These calculated values have been blurred a little, so none is exact

Within approximate HSE, the F-C pair (FC–CSi) in 4H-SiC is found to have a (0/-) acceptor level above the valence band of 2.94 eV.